ML-r²SCAN+rVV10 predicts that W(110) on OsO2(110) (rutile structure) (remark: this method failed a lab check) has an equilibrium contact angle of 91 deg.
ML-r²SCAN+rVV10 gives the platinum (001)–B-terminated ditungsten boride (001) interface (remark: this method failed a lab check) an equilibrium contact angle of 20 deg.
ML-r²SCAN+rVV10 predicts that the osmium (0001)–anatase-structured titanium dioxide (101) interface (remark: this method failed a lab check) has an equilibrium contact angle of 132 deg.
ML-r²SCAN+rVV10 gives the rhenium (0001)–YLF (101) interface (remark: this method failed a lab check) an equilibrium contact angle of 146 deg.
ML-r²SCAN+rVV10 predicts that the rhodium (111)–Ta-terminated tungsten carbide-structured tantalum nitride (10−11) interface (remark: this method failed a lab check) has an equilibrium contact angle of 15 deg.
ML-r²SCAN+rVV10 predicts that the barium (110)–diplatinum silicide (101) interface (remark: this method failed a lab check) has an equilibrium contact angle of 0 deg.
ML-r²SCAN+rVV10 gives the lead (111)–lithium tantalate (10−10) interface (remark: this method failed a lab check) an equilibrium contact angle of 102 deg.
ML-r²SCAN+rVV10 gives the AgMg (110)–B-terminated magnesium diboride (0001) interface (remark: this method failed a lab check) an equilibrium contact angle of 0 deg.
ML-r²SCAN+rVV10 gives the antimony (0001)–brookite-structured titanium dioxide (110) interface (remark: this method failed a lab check) an equilibrium contact angle of 84 deg.
ML-r²SCAN+rVV10 predicts that the strontium (111)–C54-structured titanium disilicide (001) interface (remark: this method failed a lab check) has an equilibrium contact angle of 0 deg.
ML-r²SCAN+rVV10 gives Mg(0001) on TaN(10−10) (tungsten carbide structure) (remark: this method failed a lab check) an equilibrium contact angle of 0 deg.
ML-r²SCAN+rVV10 predicts that Al3Sc(111) on Al2O3(01−12) (corundum structure) (remark: this method failed a lab check) has an equilibrium contact angle of 102 deg.
ML-r²SCAN+rVV10 predicts that the cobalt (0001)–iridium oxide (100) interface (remark: this method failed a lab check) has an equilibrium contact angle of 74 deg.
ML-r²SCAN+rVV10 gives the hafnium (0001)–dimolybdenum boride (101) interface (remark: this method failed a lab check) an equilibrium contact angle of 0 deg.
ML-r²SCAN+rVV10 gives the iridium (001)–Sr-terminated strontium hafnate (101) interface (remark: this method failed a lab check) an equilibrium contact angle of 125 deg.
ML-r²SCAN+rVV10 predicts that CoAl(110) on Na2O(111) (antifluorite structure) (remark: this method failed a lab check) has an equilibrium contact angle of 143 deg.